At the ML-r2SCAN level, Ti5Ag2C3N2 (P-3m1) shows an interband ε<sub>2</sub> at 0.75 eV of 56.

According to ML-r2SCAN, La<sub>8</sub>TmMg<sub>4</sub>Ag<sub>16</sub>Sn<sub>3</sub> (P2<sub>1</sub>/m) has an interband ε<sub>2</sub> at 0.75 eV of 53.